Compound & Symmetry & Method & Mean electron effective mass [electron masses] \\
\hline
B19H11NO3 & P-1, no. 2 & ML-r2SCAN+rVV10 & 6.8 \\